Estimated by a model fitted to DFT

## diamond-cubic Ge in Fd-3m, 1NN complex of the Ti-on-Ge substitution with Al substituting for Ge
ML-predicted HSE06 results
binding energy of the -1 complex: -0.1 eV

## hexagonal La2O3, first-neighbour pair formed by Si substituting for La and Al at a site normally held by La
estimated HSE06 results
binding energy (positive if they attract) (between neutral defects): 0.21 eV